Values estimated by a neural network (not calculations).

We ran ML-r2SCAN on hexagonal Y3WO6(BO3) (P6_3, #173) (remark: without LO-TO splitting) and found that its ω_max(Γ) is 1320 cm⁻¹.

We ran ML-r2SCANh on rhombohedral Na7Lu7WO17 (R-3m, #166) (remark: without LO-TO splitting) and found that its ω_max(Γ) is 704 cm⁻¹.

We ran ML-r2SCAN on triclinic Si2GeTe3Au4Se4 (P1, #1) (remark: without LO-TO splitting) and found that its ω_max(Γ) is 466 cm⁻¹.

We ran ML-r2SCAN on orthorhombic ScAsO4 (Pmma, #51) (remark: without LO-TO splitting) and found that its ω_max(Γ) is 925 cm⁻¹.